Output of a DFT surrogate

At the ML-r2SCAN+rVV10 level, CuZn(110) on Y2Si2O7(110) (thortveitite structure) (remark: this method failed a lab check) shows a work of separation W_sep of 0.80 J/m2.
At the ML-r2SCAN+rVV10 level, a Cu3Au(111)/HfSiO4(100) (zircon type) stack (remark: this method failed a lab check) shows a work of separation W_sep of 0.78 J/m2.
According to ML-r2SCAN+rVV10, Pd(001) on MgB2(10−11) (aluminium diboride structure) (remark: this method failed a lab check) has a work of separation W_sep of 4.00 J/m2.
According to ML-r2SCAN+rVV10, a Ca(111)/Ta-ended TaB2(0001) (aluminium diboride type) stack (remark: this method failed a lab check) has a work of separation W_sep of 2.39 J/m2.
According to ML-r2SCAN+rVV10, a Re(0001)/B-ended NbB2(0001) (aluminium diboride type) stack (remark: this method failed a lab check) has a work of separation W_sep of 5.01 J/m2.
At the ML-r2SCAN+rVV10 level, Mo(110) on Al2SiO5(001) (andalusite structure) (remark: this method failed a lab check) shows a work of separation W_sep of 1.35 J/m2.
At the ML-r2SCAN+rVV10 level, Sr(001) on AlN(11−20) (wurtzite structure) (remark: this method failed a lab check) shows a work of separation W_sep of 1.07 J/m2.
According to ML-r2SCAN+rVV10, a Cu(001)/Ga2O3(11−20) (corundum structure) stack (remark: this method failed a lab check) has a work of separation W_sep of 1.41 J/m2.
According to ML-r2SCAN+rVV10, RuAl(110) on Zr-ended ZrB2(0001) (aluminium diboride structure) (remark: this method failed a lab check) has a work of separation W_sep of 4.76 J/m2.
According to ML-r2SCAN+rVV10, a K(110)/HfSi2(111) (C49 type) stack (remark: this method failed a lab check) has a work of separation W_sep of 0.95 J/m2.
According to ML-r2SCAN+rVV10, CuPd(110) on TiO2-ended BaTiO3(001) (cubic perovskite structure) (remark: this method failed a lab check) has a work of separation W_sep of 1.48 J/m2.
At the ML-r2SCAN+rVV10 level, an Ag(001)/LiF(110) (rock salt type) stack (remark: this method failed a lab check) shows a work of separation W_sep of 0.48 J/m2.